Crystal	Functional	Interface energy per unit area [J/m²]
TiSi contact on AlGaAs2(110)	ML-DFT (r2SCAN)	1.04
YRh5 on CdS(10-10)	ML-DFT (r2SCAN)	-0.57
ScZn12 contact on InP(110)	ML-DFT (r2SCAN)	0.60
ErSi on CdZnTe2(110)	ML-DFT (r2SCAN)	-0.04
Ca on AlGaAs2(001)	ML-DFT (r2SCAN)	-2.86
Ag3Sn contact on 6H-SiC(0001)	ML-DFT (r2SCAN)	1.80
Mg3La contact on CdSe(0001)	ML-DFT (r2SCAN)	-1.87
NiAs2 contact on β-Ga2O3(-201)	ML-DFT (r2SCAN)	1.57